triclinic C20H18Al8FeS4 (P-1, triclinic) | ML-r2SCAN+rVV10 | average electron effective mass 7 mₑ
monoclinic Al2Ta2SrBaO10 (C2/c, monoclinic) | ML-r2SCAN+rVV10 | average electron effective mass 1.3 mₑ
monoclinic HgAgTeI (C2/m, monoclinic) | ML-r2SCAN+rVV10 | average electron effective mass 0.25 mₑ
triclinic PdBi3Co2Y3Se9 (P-1, triclinic) | ML-DFT (r2SCAN) | average electron effective mass 0.9 mₑ